Estimated by a model fitted to DFT

Formula, Functional, Remark, Work of separation (WoS) [J/m^2]
B1 LaBi(100)/cubic CaTe(100), ML-predicted r2SCAN+rVV10, this method failed a lab check: work of separation, 0.99